Surrogate-model predictions

[ML-predicted r2SCAN] HfO2, interstitially diffusing W, q = +3, monoclinic: migration enthalpy = 2.81 eV
[estimated HSE06] diamond, ruthenium at a carbon site next to a Be_i interstitial: Fermi-level-dependent binding energy at the valence band's top = -1.38 eV